Estimates for ideal, clean interfaces

[estimated r²SCAN+rVV10] film of tetragonal Ca4As2O (001) on tetragonal TlAlF4 (001): work per unit area to separate the interface into two free surfaces = 0.5 J/m2
[estimated r²SCAN+rVV10] film of trigonal BaMg2Sb2 (10-11) on stannite Cu2CdSnTe4 (101): work per unit area to separate the interface into two free surfaces = 0.7 J/m2
[estimated r²SCAN+rVV10] film of WC-type MoP (10-11) on rutile IrO2 (100): work per unit area to separate the interface into two free surfaces = 3.6 J/m2
[estimated r²SCAN+rVV10] film of trigonal Ti2O (10-10) on hexagonal Hf3Al3C5 (0001): work per unit area to separate the interface into two free surfaces = 3.8 J/m2
[estimated r²SCAN+rVV10] P-3m1 La2O3(01-11) on R-3 ZnSnF6(01-12): work per unit area to separate the interface into two free surfaces = 0.9 J/m2
[estimated r²SCAN+rVV10] film of α-Ti3AlC2 (0001) on CsCl-type ThTe (110): work per unit area to separate the interface into two free surfaces = 2.6 J/m2
[estimated r²SCAN+rVV10] B-type pentoxide-type Ta2O5 (111)–Pd (001) interface (remark: this method failed a lab check: a work of adhesion's change between two substrates): reversible work per unit area to separate the interface into two free surfaces = 1.1 J/m2
[estimated r²SCAN+rVV10] β-NaFeO2-type MgSiN2 (100)–Cu (001) interface (remark: this method failed its lab check): reversible work per unit area to separate the interface into two free surfaces = 1.9 J/m2
[estimated r²SCAN+rVV10] antifluorite-type Na2O (110)–Li (110) interface (remark: this method failed a lab check: a work of adhesion's change between two substrates): reversible work per unit area to separate the interface into two free surfaces = 1 J/m2
[estimated r²SCAN+rVV10] film of rutile IrO2 (100) on cubic Ho2O3 (110) (remark: this method failed a lab check: work of separation): work per unit area to separate the interface into two free surfaces = 2 J/m2
[estimated r²SCAN+rVV10] film of tetragonal Mo5Ge3 (101) on monoclinic MoO2 (10-1): work per unit area to separate the interface into two free surfaces = 2.5 J/m2
[estimated r²SCAN+rVV10] film of AuCu3-type TmIn3 (110) on tetragonal TaAs (001): work per unit area to separate the interface into two free surfaces = 2.9 J/m2
[estimated r²SCAN+rVV10] film of cubic MgPd (100) on cubic FeRh (100): work per unit area to separate the interface into two free surfaces = 3.6 J/m2
[estimated r²SCAN+rVV10] film of orthorhombic NaAlF4 (010) on cubic PbS (110): work per unit area to separate the interface into two free surfaces = 0.3 J/m2
[estimated r²SCAN+rVV10] film of rhombohedral Ni3S2 (10-11) on cubic RbMnF3 (100) (remark: this method failed a lab check: work of separation): work per unit area to separate the interface into two free surfaces = 0.8 J/m2
[estimated r²SCAN+rVV10] film of orthorhombic HfSi2 (010) on kagome CoSn (10-10): work per unit area to separate the interface into two free surfaces = 3.3 J/m2
[estimated r²SCAN+rVV10] film of tetragonal MgF2 (100) on delafossite CuCrO2 (1-102): work per unit area to separate the interface into two free surfaces = 0.9 J/m2
[estimated r²SCAN+rVV10] film of monoclinic Ta2Se3 (10-1) on cubic KCl (100) (remark: this method failed a lab check: work of separation): work per unit area to separate the interface into two free surfaces = 0.3 J/m2
[estimated r²SCAN+rVV10] film of α-V2C (110) on hexagonal CdSe (11-20) (remark: this method failed a lab check: work of separation): work per unit area to separate the interface into two free surfaces = 2.5 J/m2
[estimated r²SCAN+rVV10] film of TaN (10-11) [P-62m] on hexagonal LaGa2 (0001): work per unit area to separate the interface into two free surfaces = 2.5 J/m2
[estimated r²SCAN+rVV10] film of hexagonal Ti2AlC (0001) on orthorhombic Ag3Sn (100): work per unit area to separate the interface into two free surfaces = 3.6 J/m2
[estimated r²SCAN+rVV10] film of fcc Au (110) on palmierite-type Ba3V2O8 (0001) (remark: this method failed a lab check: work of separation): work per unit area to separate the interface into two free surfaces = 0.5 J/m2
[estimated r²SCAN+rVV10] film of hexagonal HfB2 (0001) on hexagonal BaAg5 (0001): work per unit area to separate the interface into two free surfaces = 3.1 J/m2
[estimated r²SCAN+rVV10] film of orthorhombic V6Si5 (110) on trigonal Ho2O2Se (01-11) (remark: this method failed a lab check: work of separation): work per unit area to separate the interface into two free surfaces = 1.6 J/m2